Machine-learning estimates, not calculations

[ML-estimated HSE06] o-hafnium dioxide (#29), substitutional Te on the O site neighboring interstitial vanadium (remark: shallow levels aren't counted): E(2-/-) - E_VBM = 5.45 eV
[estimated HSE06] monoclinic ZrO2, Ni in place of one Zr atom paired with substitutional Te on the O sublattice (remark: shallow levels aren't counted): E(-2/-3) − E_VBM = 4.92 eV
[surrogate HSE06] α-Al2O3, first-neighbour pair formed by an extra Cu atom between lattice sites and substitutional Sn on the Al site (remark: shallow levels aren't counted): transition level above valence band (+4/+3) = 0.29 eV
[ML-estimated HSE06] Si, complex of O in an interstitial position and vanadium in an interstitial position (remark: shallow levels aren't counted): (2+/1+) CTL above the VBM = 0.22 eV
[surrogate HSE06] wurtzite GaN, Ni on the Ga site paired with interstitial Cr (remark: shallow levels aren't counted): E(0/-1) − E_VBM = 3.2 eV
[ML-HSE06] wurtzite AlN, As on N's site next to Li on Al's site (remark: shallow levels aren't counted): thermodynamic 0/-1 level above the valence band = 2.23 eV